| crystal | symmetry | system | method | work function [eV] |
|---|---|---|---|---|
| HfSbSe4(1 0 0) slab | C2/m | - | ML-DFT (r2SCAN) | 5.6 |
| Co3Bi(2 1 1) slab | Pmna | - | ML-DFT (r2SCAN) | 4.2 |
| Ba6YAl27CoRe(0 2 1) slab | Cmcm | - | ML-DFT (r2SCAN) | 3.4 |
| LaSnZn2(0 0 1) slab | Cmcm | - | ML-DFT (r2SCAN) | 3.8 |
| Ru19As2(12-31) slab | P-3 | - | ML-DFT (r2SCAN) | 4.8 |
| Hf2TaN2(1 1 2) slab | P4/nmm | - | ML-DFT (r2SCAN) | 3.1 |
| Sr3Ca10Al10Fe6Sb8 | I4/mmm | (103) surface | ML-DFT (r2SCAN) | 3.2 |
| ZrFe4Si2(1 0 0) slab | I41/amd | - | ML-DFT (r2SCAN) | 4.3 |
| ZrPd5(0 1 0) slab | Cmmm | - | ML-DFT (r2SCAN) | 4.6 |
| Sr2NiCuGa2(0 0 1) slab | Ibam | - | ML-DFT (r2SCAN) | 2.3 |
| LaMo4(0001) slab | P-3 | - | ML-DFT (r2SCAN) | 2.5 |
| Ti9ZnGa2(1 1 1) slab | P4/mmm | - | ML-DFT (r2SCAN) | 3.8 |
| Pd5InTe(1 0 2) slab | P4/mmm | - | ML-DFT (LDA) | 4.9 |
| ZnPt3W28 | Cm | (11-1) surface | ML-r2SCAN+rVV10 | 4.5 |
| SrSi(0 1 0) slab | Cmcm | - | ML-r2SCAN+rVV10 | 1.8 |
| Fe7Ti(0 1 1) slab | C2/m | - | ML-DFT (r2SCAN) | 3.9 |
| Sc2Ti3Nb3C2N4(1 0 0) slab | Pm | - | ML-DFT (r2SCAN) | 3.6 |
| TiAuZn6(1 1 3) slab | P4/mmm | - | ML-DFT (r2SCAN) | 4.3 |
| Ba16Cd9Cu2Pd10(1 0 -1) slab | Pm | - | ML-DFT (r2SCAN) | 2.3 |
| ScAl2Sn | P4/mmm | (113) surface | ML-DFT (r2SCAN) | 4.0 |
| Mo5SiB2 | I4/mcm | (001) surface | ML-DFT (r2SCAN) | 4.6 |
| KPd3Mg2(11-20) slab | R3m | - | ML-DFT (r2SCAN) | 3.2 |
| NbCoNiGa | F-43m | (110) surface | ML-DFT (r2SCAN) | 4.4 |
| Ac5CuS4(1 0 1) slab | P4/mmm | - | ML-r2SCAN+rVV10 | 2.4 |